Estimates for ideal, clean interfaces

HfO2(011) (Pbca) on a Fe2O3(01-12) substrate was studied in estimated r2SCAN+rVV10, where its work of separation equals 2.04 J/m².
Bi(01-12) on a ZnSiO3(110) substrate was studied in estimated r2SCAN+rVV10 (remark: this method failed a lab check: work of separation), where its work of separation equals 0.44 J/m².
hexagonal Co(0001) on a Bi2Te3(0001) substrate was studied in estimated r2SCAN+rVV10 (remark: this method failed a lab check: work of separation), where its work of separation equals 1.21 J/m².
Within estimated r2SCAN+rVV10, TiB2(10-11) on a SrCuAs(0001) substrate (remark: this method failed a lab check: work of separation) is found to have a work of separation of 1.06 J/m².
Within estimated r2SCAN+rVV10, P63/mcm Zr5Si3(10-10) on P4/nmm LaOF(100) (remark: this method failed a lab check: work of separation) is found to have a work of separation of 1.69 J/m².
Pd(111) on Sn-ended Zr2SnC(0001) (211 MAX structure) was studied in estimated r2SCAN+rVV10 (remark: this method has passed no lab check, and failed one on pairs that react), where its work of separation equals 3.81 J/m².
Within estimated r2SCAN+rVV10, ZnSnP2(110) on a Sb2Se3(101) substrate is found to have a work of separation of 0.51 J/m².
Within estimated r2SCAN+rVV10, Pm-3m YB6(110) on Pnma PrScO3(001) (remark: this method failed a lab check: work of separation) is found to have a work of separation of 2.17 J/m².
Ta2B(001) on a TaIr3(100) substrate was studied in estimated r2SCAN+rVV10, where its work of separation equals 6.7 J/m².
Within estimated r2SCAN+rVV10, Zr2Se(100) on a cubic ZrO2(110) substrate (remark: this method failed a lab check: work of separation) is found to have a work of separation of 1.49 J/m².
Within estimated r2SCAN+rVV10, V2GaC(0001) on a FeNi(001) substrate is found to have a work of separation of 5.52 J/m².
K(110) on a Sc4C3(110) substrate was studied in estimated r2SCAN+rVV10 (remark: this method failed a lab check: work of separation), where its work of separation equals 0.75 J/m².
Within estimated r2SCAN+rVV10, RbTmO2(0001) on a Ba2BiSbO6(0001) substrate is found to have a work of separation of 0.69 J/m².
FeB(001) on a La2Si2O7(001) substrate was studied in estimated r2SCAN+rVV10 (remark: this method failed a lab check: work of separation), where its work of separation equals 1.15 J/m².
Ag2SiO3(011) on a cubic GaN(110) substrate was studied in estimated r2SCAN+rVV10, where its work of separation equals 1.89 J/m².
Within estimated r2SCAN+rVV10, In(101) on a CsGeI3(11-20) substrate (remark: this method failed a lab check: work of separation) is found to have a work of separation of 0.23 J/m².